YAlTe [Pnma, #62]
functional: ML-r²SCAN+rVV10
formation energy: -0.95 eV atom⁻¹

Li₅Si₃In₂O₁₀ [P1̄, #2]
functional: ML-DFT (r2SCAN)
formation energy: -2.44 eV atom⁻¹

Ba3Nb6Te10Se2 [C2/m]
functional: ML-r²SCAN+rVV10
formation energy: -1.05 eV atom⁻¹

CsMo₆Se₂La₁₀ [P1̄, #2]
functional: ML-DFT (r2SCAN)
formation energy: -0.37 eV atom⁻¹

C₉H₁₃AuBr₂N₄S [P1̄, #2]
functional: ML-r²SCAN+rVV10
formation energy: -0.09 eV atom⁻¹

Hf₁₅IO₃₂ [P1, #1]
functional: ML-HSE06+D3
formation energy: -3.48 eV atom⁻¹

Sr₈HgBi₅ [I4̄, #82]
functional: ML-r²SCAN+rVV10
formation energy: -1.04 eV atom⁻¹

Li₂Ba₂CeO₅ [C2/m, #12]
functional: ML-DFT (r2SCAN)
formation energy: -2.88 eV atom⁻¹

ordered Cs₀.₈K₀.₂I [I4/mmm, #139]
functional: ML-r²SCAN+rVV10
formation energy: -1.73 eV atom⁻¹

C8H10N4O4S [P-1]
functional: ML-r²SCAN+rVV10
formation energy: -0.28 eV atom⁻¹

Nb₄CrPO₁₂ [P4/mmm, #123]
functional: ML-r²SCAN+U
formation energy: -2.75 eV atom⁻¹

Ti₂Fe₂Si₃Ir₂Rh₄ [P3̄m1, #164]
functional: ML-DFT (r2SCAN)
formation energy: -0.74 eV atom⁻¹

Sc₆Zn₃Se₄S₈ [Imma, #74]
functional: ML-r²SCAN+rVV10
formation energy: -1.76 eV atom⁻¹

Co₃Nb₃Ru₁₀Si₄ [Amm2, #38]
functional: ML-DFT (r2SCAN)
formation energy: -0.41 eV atom⁻¹

NaCdInBr₆ [P312, #149]
functional: ML-r²SCAN+rVV10
formation energy: -1.19 eV atom⁻¹

Mg2MnFeN4 [I-4]
functional: ML-DFT (r2SCAN)
formation energy: -0.55 eV atom⁻¹